Rough figures, taken from calculations and perturbed at random

| compound | symmetry | system | functional | remark | result |
|---|---|---|---|---|---|
| cubic diamond (C) | - | As–Be defect pair (As_C–Be_C) | approximate DFT-HSE06 | - | binding energy Eb for (As_C-Be_C)′ formed from As_C• + Be_C′′ (energy released on pairing) 2.95 eV |
| rhombohedral LaAlO3 | R-3c | Si–Sr defect pair (Si_Al–Sr_La) | approximate DFT-HSE06 | - | binding energy Eb for (Si_Al-Sr_La)× formed from Si_Al• + Sr_La′ (energy released on pairing) -0.42 eV |
| fluorite CaF2 | - | La–Y defect pair (La_Ca–Y_Ca) | approximate DFT-HSE06 | the host may rearrange around La_Ca–Y_Ca(0); the host may rearrange around La_Ca(-1) | binding energy Eb for (La_Ca-Y_Ca)× formed from La_Ca′ + Y_Ca• (energy released on pairing) 0.81 eV |
| polar orthorhombic HfO2 | Pca2_1 | H–O defect pair (H_i–O_i) | approximate DFT-HSE06 | - | binding energy Eb for neutral defects (energy released on pairing) 3.1 eV |
| zinc-blende GaAs | - | O–Sn defect pair (O_As–Sn_Ga) | approximate DFT-HSE06 | - | binding energy Eb for (O_As-Sn_Ga)•• formed from O_As• + Sn_Ga• (energy released on pairing) -0.31 eV |
| corundum (Al2O3) | - | Ti–Y defect pair (Ti_Al–Y_Al) | approximate DFT-HSE06 | - | binding energy Eb for (Ti_Al-Y_Al)× formed from Ti_Al× + Y_Al× (energy released on pairing) -0.18 eV |
| wurtzite GaN | P63mc | As on N's site next to Be on Ga's site | approximate DFT-HSE06 | As_N–Be_Ga can rearrange into a lower defect | binding energy Eb for (As_N-Be_Ga)• formed from As_N• + Be_Ga× (energy released on pairing) 1.88 eV |
| monoclinic ZrO2 | - | Ta–vacancy defect pair (Ta_Zr–Va_O) | approximate DFT-HSE06 | - | binding energy Eb for (Ta_Zr-Va_O)••• formed from Ta_Zr• + Va_O•• (energy released on pairing) -0.34 eV |
| 4H-SiC | P63mc | Sc on Si's site next to a vacancy of Si | approximate DFT-HSE06 | Sc_Si–v_Si(0) can rearrange into a lower defect; the host may rearrange around Sc_Si–v_Si(0); Sc_Si–v_Si can rearrange into a lower defect; v_Si can rearrange into a lower defect | binding energy Eb for (Sc_Si-Va_Si)× formed from Sc_Si× + Va_Si× (energy released on pairing) 0.72 eV |
| wurtzite ZnO | P63mc | Ag on Zn's site next to Ga on Zn's site | approximate DFT-HSE06 | - | binding energy Eb for Fermi energy at the valence band edge (energy released on pairing) -0.29 eV |
| beta-Ga2O3 | C2/m | Al on Ga's site next to F on O's site | approximate DFT-HSE06 | - | binding energy Eb for (Al_Ga-F_O)• formed from Al_Ga× + F_O• (energy released on pairing) -0.32 eV |
| zinc-blende SiGe | F-43m | P on Si's site next to a vacancy of Si, an ordered alloy | approximate DFT-HSE06 | P_Si–v_Si(-3) can rearrange into a lower defect; P_Si–v_Si can rearrange into a lower defect; P_Si(+1) can rearrange into a lower defect | binding energy Eb for (P_Si-Va_Si)′′′ formed from P_Si• + Va_Si′′′ + e⁻ (energy released on pairing) 1.3 eV |
| sinoite (Si2N2O) | - | C–C defect pair (C_N–C_N) | approximate DFT-HSE06 | - | binding energy Eb for (C_N-C_N)× formed from C_N× + C_N× (energy released on pairing) -0.02 eV |
| bixbyite In2O3 | - | N–Si defect pair (N_O–Si_In) | approximate DFT-HSE06 | N_O–Si_In(+5) has rearranged away from the named sites; N_O–Si_In(+5) may not be converged; the host may rearrange around N_O–Si_In(+5) | binding energy Eb for (N_O-Si_In)••••• formed from N_O•••• + Si_In• (energy released on pairing) 0.06 eV |
| monoclinic ordered Hf0.5Zr0.5O2 | Pc | C–F defect pair (C_O–F_O), ordered alloy | approximate DFT-HSE06 | - | binding energy Eb for (C_O-F_O)••• formed from C_O•• + F_O• (energy released on pairing) 0.12 eV |
| diamond cubic Si | Fd-3m | As–As defect pair (As_Si–As_Si) | approximate DFT-HSE06 | - | binding energy Eb for (As_Si-As_Si)× formed from As_Si• + As_Si• + 2 e⁻ (energy released on pairing) 0.36 eV |
| zinc-blende ZnSe | F-43m | Al–N defect pair (Al_Zn–N_Se) | approximate DFT-HSE06 | - | binding energy Eb for neutral defects (energy released on pairing) 3.69 eV |
| tetragonal ZrSiO4 | I4_1/amd | Al–P defect pair (Al_Si–P_Si) | approximate DFT-HSE06 | - | binding energy Eb for (Al_Si-P_Si)′′ formed from Al_Si′ + P_Si′ (energy released on pairing) -0.5 eV |
| CuAu-I ordered In0.5Ga0.5As | - | vacancy–vacancy defect pair (Va_As–Va_Ga), ordered alloy | approximate DFT-HSE06 | v_Ga can rearrange into a lower defect | binding energy Eb for Fermi energy at the valence band edge (energy released on pairing) 2.17 eV |
| rutile SnO2 | P4_2/mnm | Ga–Ga defect pair (Ga_Sn–Ga_Sn) | approximate DFT-HSE06 | - | binding energy Eb for (Ga_Sn-Ga_Sn)× formed from Ga_Sn× + Ga_Sn× (energy released on pairing) 0.45 eV |
| α-SnO | - | vacancy–vacancy defect pair (Va_Sn–Va_Sn) | approximate DFT-HSE06 | the host may rearrange around v_Sn–v_Sn(-2) | binding energy Eb for Fermi energy at the valence band edge (energy released on pairing) 0.2 eV |
| zinc-blende InP | F-43m | Cd on In's site next to a vacancy of P | approximate DFT-HSE06 | - | binding energy Eb for (Cd_In-Va_P)•• formed from Cd_In′ + Va_P••• (energy released on pairing) 1.48 eV |
| cubic Cu2O | Pn-3m | Na–H defect pair (Na_Cu–H_i) | approximate DFT-HSE06 | Na_Cu–H_i(-1) is lower with its parts further apart; the host may rearrange around H_i(-1) | binding energy Eb for (Na_Cu-H_i)′ formed from Na_Cu× + H_i′ (energy released on pairing) 0.04 eV |
| low quartz (SiO2) | - | Sn–Cu defect pair (Sn_Si–Cu_i) | approximate DFT-HSE06 | the host may rearrange around Sn_Si–Cu_i(-1); the host may rearrange around Cu_i(-1) | binding energy Eb for (Sn_Si-Cu_i)′ formed from Sn_Si× + Cu_i′ (energy released on pairing) 3.13 eV |